At the ML-r²SCAN level, a Nb2Nd6O29Sr3Ti6(001) slab (#123) (remark: 4f levels left out) shows an ionization potential of 5.7 eV. At the ML-r²SCAN+rVV10 level, CaCN2 (calcium cyanamide) (#166) (remark: without LO-TO splitting) shows a top optical phonon of 2095 cm⁻¹. At the ML-r²SCAN+U and HSE06 level, Ba3Fe2TeO9 (P63/mmc) shows an electronic permittivity of 4.3. At the ML-r²SCAN+U level, a FO3Sr2Tl(100) slab (#129) (from the bulk band edges) shows an ionization potential of 4.3 eV. According to ML-r²SCAN+rVV10, Ge47Si7Se46 glass (remark: a learned potential made the glass) has a density of 4.6 g/cm³. At the ML-HSE06 + SOC level, the Cd0.5625Zn0.4375Se/ZnTe0.75S0.25 heterojunction on InP(001) (remark: this method failed a lab check) shows an electron barrier from the first layer into the second of 0.8 eV. According to ML-r²SCAN with HSE06 band edges, a missing O atom (V_O) in spinel In2NiO4 (remark: further charges may be stable) has a transition level above valence band (+1/0) of 2.1 eV. According to an ML model of a learned potential, (MgO)0.675(Al2O3)0.252(Ta2O5)0.073 glass has a density of 3.9 g/cm³.